Estimates, from a fitted model

For each compound: ML-estimated unit-cell parameter a [Å]; ML-estimated bulk modulus [GPa]; ML-estimated volume per atom [Å³]; ML-estimated linear coefficient of thermal expansion [10⁻⁶/K]; ML-estimated Young's modulus [GPa]
Cd0.1Mg0.9Ni3 (P6_3/mmc, hexagonal) | 4.82 137 12.66 13.5 162
CsRhC2 (P42/mmc) | 4.97 34.8 25.0 17.1 40.5
Na7PSe6 (P213) | 10.6 23.5 25.2 30.9 28.1
Mn3In0.9Al0.1N0.89 (Pm-3m) | 4.00 113 12.94 14.7 170
DyFe4Sb12 (Im-3) | 9.0 91 22.2 13.2 135
MgNiPdPb (F-43m, cubic) | 6.5 101 16.25 18.3 82
CsVSe3 (P6_3/mmc, hexagonal) | 8.8 16.9 30.1 28.3 19.5
Ca0.58PW0.42O5 (P4/n, tetragonal) | 8.1 51 13.35 11.7 84
CoMn2Sb2 (P-3m1, trigonal) | 4.88 64 18.40 15.3 105
Hf0.8Ti0.2Te (P4/nmm, tetragonal) | 4.01 85 23.0 10.7 133
Er0.6Nd0.4 (P6_3/mmc, hexagonal) | 3.76 40.5 31.6 12.4 54
Ti3CuN (Pm-3m) | 4.59 176 13.30 9.5 233
Rb3ClO (Pm-3m, cubic) | 5.25 20.2 30.7 28.5 27.7
Y3CrO6 (R-3) | 9.6 167 13.01 8.4 200
TbSbPO (P4/nmm) | 3.93 72 20.2 12.7 84
NaFe1.67V0.33PO12S2 (R-3c, rhombohedral) | 8.9 57 12.32 9.4 92
NiBiRh (F-43m, cubic) | 5.88 138 16.45 13.1 116
CeBi2.03Ni0.72Co0.08 (P4/nmm) | 5.11 70 25.9 15.8 80
CrAgSe1.8Te0.2 (R3m, rhombohedral) | 4.72 59 21.0 10.5 57
NbGeRh (F-43m) | 6.26 202 15.44 8.5 243
CsInFe (P4/nmm, tetragonal) | 4.88 15.5 35.6 27.1 20.8
Sr3Ti1.9Fe0.1O6.965 (I4/mmm) | 3.83 151 12.90 11.3 202
ZnIrF6 (R-3, rhombohedral) | 5.02 25.8 12.76 19.4 42.1
Eu0.81Ba0.19O (Fm-3m, cubic) | 5.73 98 17.69 15.3 127